Estimates, from a fitted model

Table. ML-estimated mean atomic volume [Å³].
RbSi2AsO7 [P4bm] = 14.00
DyAsAu = 21.0
RbYSe2 = 30.2
K<sub>2</sub>Na<sub>3</sub>GaO<sub>4</sub> = 15.66
NiEuAsO<sub>5</sub> = 12.39
MnFe2Ge3 = 13.67
BaVZnCl2O9 [Pbca] = 15.12
ErFe0.05Ru0.95Si = 17.51
Sr<sub>2</sub>CrSbO<sub>6</sub> = 12.29
Sr<sub>3</sub>Pt<sub>2</sub> = 29.8
Ho<sub>3</sub>O<sub>3</sub>Al<sub>2</sub>Si = 16.06
SnSbAlS<sub>4</sub> = 24.8
RbCdGeN<sub>2</sub> = 17.21
Er3Zr5Ni3Ge3B12 = 12.39
CsRe<sub>3</sub>Ag<sub>3</sub>Cl<sub>4</sub> = 23.5
Li<sub>2</sub>CoF<sub>6</sub> = 10.27